Task: estimate the ML-DFT-r2SCAN result for B4 Br1 In1 Mg2 O13 Zr2 (R-3).
Answer: crystal binding energy relative to isolated atoms 6.35 eV per atom

Task: estimate the ML-r2SCAN+rVV10 result for NiIn2Se4 (P1).
Answer: crystal binding energy relative to isolated atoms 3.53 eV per atom

Task: estimate the ML-DFT-r2SCAN result for Ge1 Nb1 Zr2 (Cmcm).
Answer: crystal binding energy relative to isolated atoms 5.95 eV per atom

Q: What does ML-DFT-r2SCAN give for ordered Zn2In2.5Ga0.5 (C2/m)?
A: The crystal binding energy relative to isolated atoms is 1.98 eV per atom.

Q: What does ML-DFT-r2SCAN give for C3 Ta2 Zr2 (R-3m)?
A: The crystal binding energy relative to isolated atoms is 7.95 eV per atom.

Task: estimate the ML-DFT-r2SCAN result for Ge5 S28 Y12 (P3).
Answer: crystal binding energy relative to isolated atoms 5.13 eV per atom

Q: What does ML-DFT-r2SCAN give for Bi1 Mn2 Te1 (I4/mmm)?
A: The crystal binding energy relative to isolated atoms is 2.89 eV per atom.

Task: estimate the ML-DFT-r2SCAN result for Ce1 Fe1 Ga1 Pd1 (F-43m).
Answer: crystal binding energy relative to isolated atoms 4.26 eV per atom

Q: What does ML-DFT-r2SCAN give for Ba2 La4 Pt3 Zn1 (Cmc2_1)?
A: The crystal binding energy relative to isolated atoms is 4.58 eV per atom.

Q: What does ML-r2SCAN+rVV10 give for Ca1 Pr1 Si2 (P-3)?
A: The crystal binding energy relative to isolated atoms is 4.71 eV per atom.

Q: What does ML-DFT-r2SCAN give for ordered In0.5Ga0.5As0.5P0.5 (R3m)?
A: The crystal binding energy relative to isolated atoms is 3.25 eV per atom.

Q: What does ML-DFT-r2SCAN give for Hf1 O12 Te3 (R-3)?
A: The crystal binding energy relative to isolated atoms is 4.30 eV per atom.

Q: What does ML-r2SCAN+rVV10 give for Be3 P12 Pd1 (P-1)?
A: The crystal binding energy relative to isolated atoms is 3.87 eV per atom.

Q: What does ML-r2SCAN+rVV10 give for Au1 Ba2 Cu1 Sb2 (P-6m2)?
A: The crystal binding energy relative to isolated atoms is 3.97 eV per atom.

Task: estimate the ML-DFT-r2SCAN result for Be1 H24 K2 Li6 Mg7 (P2_1).
Answer: crystal binding energy relative to isolated atoms 2.37 eV per atom

Q: What does ML-DFT-r2SCAN give for BiNb2O6 (C2/m)?
A: The crystal binding energy relative to isolated atoms is 6.06 eV per atom.

Task: estimate the ML-DFT-r2SCAN result for Al2 Ca2 Ge2 H7 Li4 Na1 (P3m1).
Answer: crystal binding energy relative to isolated atoms 2.86 eV per atom

Task: estimate the ML-DFT-r2SCAN result for Eu1 I1 Na2 O6 (P2_1/c).
Answer: crystal binding energy relative to isolated atoms 3.94 eV per atom

Task: estimate the ML-DFT-r2SCAN result for Ba6 Nb12 O28 Sn3 Ti4 (P4/mmm).
Answer: crystal binding energy relative to isolated atoms 6.45 eV per atom

Q: What does ML-DFT-r2SCAN give for Au7 Ca4 Rh2 Sr1 Zn2 (I-4)?
A: The crystal binding energy relative to isolated atoms is 3.60 eV per atom.

Q: What does ML-DFT-r2SCAN give for Ga1 Ge1 Pt1 (P4/mmm)?
A: The crystal binding energy relative to isolated atoms is 4.57 eV per atom.

Task: estimate the ML-DFT-r2SCAN result for Rh2 V1 Zr5 (P-4m2).
Answer: crystal binding energy relative to isolated atoms 5.89 eV per atom

Q: What does ML-DFT-r2SCAN give for Na3SeF (Pm-3m)?
A: The crystal binding energy relative to isolated atoms is 3.24 eV per atom.

Q: What does ML-DFT-r2SCAN give for MgFe2SO4 (P-1)?
A: The crystal binding energy relative to isolated atoms is 4.82 eV per atom.